Estimates from a network trained on simulations for materials that may not exist (not simulated directly)

[ML-DD-r2SCANH with spin-orbit coupling] Ba2Lu(BO3)2Cl [P21/m]: predicted electronic band gap = 7.60 eV
[ML-DD-r2SCANH with spin-orbit coupling] monoclinic Tl₂CuTaTe₄ [C2/c]: predicted electronic band gap = 1.44 eV
[ML-HSE] monoclinic ordered W₀.₅Mo₀.₅O₂ [C2/m]: predicted electronic band gap = 0.52 eV
[ML-HSE] monoclinic AgCrP₂Se₆ [C2/c]: predicted electronic band gap = 1.53 eV
[ML-HSE] monoclinic KLiCdTe₄S₁₀ [C2/c]: predicted electronic band gap = 2.10 eV
[ML-HSE] orthorhombic N₃S₂ [Cmce]: predicted electronic band gap = 1.38 eV
[ML-HSE] monoclinic YHfNbO₆ [P2/c]: predicted electronic band gap = 5.23 eV
[ML-HSE] Tl2Cu2TiTe4 [C222]: predicted electronic band gap = 1.17 eV
[ML-HSE] orthorhombic Y₄Al₂In₂Ga₆O₂₁ [Imm2]: predicted electronic band gap = 4.42 eV
[ML-HSE] triclinic Mg₇W₁₆ScO₄₈ [P1]: predicted electronic band gap = 1.28 eV
[ML-HSE] rhombohedral Ag₇MgF₁₂ [R3̄]: predicted electronic band gap = 0.04 eV
[ML-HSE] monoclinic ScTi₅O₆ [C2/m]: predicted electronic band gap = 0.00 eV